ML estimates for real and hypothetical materials (not first-principles results):

Ni5Ga3 on Cd2SeTe(001) | ML-r2SCAN meta-GGA | γ_int: 1.04 J/m2
ZrC on AlGaSb2(001) | ML-r2SCAN meta-GGA | γ_int: 0.78 J/m2
iron tetraboride/c-BN (001) contact | ML-r2SCAN meta-GGA | γ_int: 4.08 J/m2
dinickel silicide/aluminum phosphide (110) contact | ML-r2SCAN meta-GGA | γ_int: 1.43 J/m2
PdGe on CdS(0001) | ML-r2SCAN meta-GGA | γ_int: 0.86 J/m2
ScNi2Ga/indium arsenide (100) contact | ML-r2SCAN meta-GGA | γ_int: 0.01 J/m2
ScNiSi on AlGaN2(0001) | ML-r2SCAN meta-GGA | γ_int: 0.31 J/m2
Er5Ga3/zinc oxide (10-10) contact | ML-r2SCAN meta-GGA | γ_int: -5.00 J/m2
cobalt arsenide/silicon (100) contact, with Ir segregation | ML-r2SCAN meta-GGA | γ_int: 0.56 J/m2
Zr2Ga/indium phosphide (100) contact | ML-r2SCAN meta-GGA | γ_int: -0.79 J/m2
ErZn12/beryllium telluride (001) contact | ML-r2SCAN meta-GGA | γ_int: 0.50 J/m2
zirconium diboride/F-terminated diamond (100) contact | ML-r2SCAN meta-GGA | γ_int: -1.60 J/m2
BaSi6/silicon (100) contact, with Ag segregation | ML-r2SCAN meta-GGA | γ_int: 0.28 J/m2
PdCu3/aluminum arsenide (001) contact | ML-r2SCAN meta-GGA | γ_int: 0.68 J/m2
lanthanum monoselenide/cadmium sulfide (000-1) contact | ML-r2SCAN meta-GGA | γ_int: -1.01 J/m2
Au3In/O-terminated diamond (100) contact | ML-r2SCAN meta-GGA | γ_int: -1.58 J/m2
ruthenium/AlGaAs2 (001) contact | ML-r2SCAN meta-GGA | γ_int: 1.40 J/m2
Li on AlGaAs2(001) | ML-r2SCAN meta-GGA | γ_int: -2.35 J/m2
trimolybdenum phosphide/germanium (110) contact | ML-r2SCAN meta-GGA | γ_int: 1.12 J/m2
VCoSi/AlGaN2 (10-10) contact | ML-r2SCAN meta-GGA | γ_int: 2.59 J/m2
vanadium nitride/AlGaAs2 (001) contact | ML-r2SCAN meta-GGA | γ_int: 0.76 J/m2
LaNi3/aluminum nitride (000-1) contact | ML-r2SCAN meta-GGA | γ_int: 1.36 J/m2
Pd5B2/indium phosphide (110) contact | ML-r2SCAN meta-GGA | γ_int: 0.38 J/m2
platinum monobismuthide/aluminum nitride (0001) contact | ML-r2SCAN meta-GGA | γ_int: 1.99 J/m2
ScPd3/gallium antimonide (110) contact | ML-r2SCAN meta-GGA | γ_int: 0.23 J/m2
Mo2N on Si(111) | ML-r2SCAN meta-GGA | γ_int: 0.88 J/m2
scandium arsenide/silicon (100) contact, with As segregation | ML-r2SCAN meta-GGA | γ_int: 1.12 J/m2
LaPb3/3C-SiC (110) contact | ML-r2SCAN meta-GGA | γ_int: 1.99 J/m2
ZrCu5/Ga2AsSb (001) contact | ML-r2SCAN meta-GGA | γ_int: 0.45 J/m2
YB2 on InGaP2(001) | ML-r2SCAN meta-GGA | γ_int: -0.07 J/m2
LaRh3/F-terminated diamond (100) contact | ML-r2SCAN meta-GGA | γ_int: -2.87 J/m2
V3Rh/zinc oxide (000-1) contact | ML-r2SCAN meta-GGA | γ_int: -0.89 J/m2